Machine-learning estimates, not calculations

At the ML-r2SCAN+rVV10 level, the tetragonal ZrH$_{2}$ (101)/WC-type MoP (10$\bar{1}$1) interface shows an ideal work of separation of 3.06 J m⁻².

At the ML-r2SCAN+rVV10 level, the hcp Lu (10$\bar{1}$0)/rock-salt NiO (100) interface (remark: this method failed a lab check: work of separation) shows an ideal work of separation of 1.37 J m⁻².

According to ML-r2SCAN+rVV10, the tetragonal Bi$_{2}$O$_{2}$Se (103)/cubic GeTe (110) interface has an ideal work of separation of 0.61 J m⁻².

According to ML-r2SCAN+rVV10, the hexagonal WB$_{2}$ (0001)/A15 Nb$_{3}$Au (110) interface has an ideal work of separation of 5.07 J m⁻².

At the ML-r2SCAN+rVV10 level, the tetragonal BaTiO$_{3}$ (110)/monoclinic HgCdO$_{2}$ (100) interface shows an ideal work of separation of 1.06 J m⁻².

At the ML-r2SCAN+rVV10 level, the tetragonal Sn (110)/cubic Sc$_{3}$InN (111) interface shows an ideal work of separation of 2.27 J m⁻².

According to ML-r2SCAN+rVV10, Ni(001) on B-ended HfB2(0001) (aluminium diboride structure) (remark: this method has passed no lab check, and failed one on pairs that react) has an ideal work of separation of 5.43 J m⁻².

At the ML-r2SCAN+rVV10 level, the monoclinic Ni$_{3}$Sn$_{4}$ (100)/cubic MgAl$_{2}$O$_{4}$ (100) interface (remark: this method failed a lab check: work of separation) shows an ideal work of separation of 1.42 J m⁻².

According to ML-r2SCAN+rVV10, Pm-3m ThRh3(100) on R-3m Ba2NF(01-12) (remark: this method failed a lab check: work of separation) has an ideal work of separation of 0.87 J m⁻².

At the ML-r2SCAN+rVV10 level, I4/mmm La2BiO2(103) on P63/mmc Ru(0001) shows an ideal work of separation of 2.11 J m⁻².

At the ML-r2SCAN+rVV10 level, the cubic Co$_{2}$MnSi (110)/cubic Cu$_{3}$TaSe$_{4}$ (110) interface (remark: this method failed a lab check: work of separation) shows an ideal work of separation of 1.4 J m⁻².

At the ML-r2SCAN+rVV10 level, the orthorhombic Y$_{4}$C$_{5}$ (100)/cubic FeRh (100) interface shows an ideal work of separation of 2.22 J m⁻².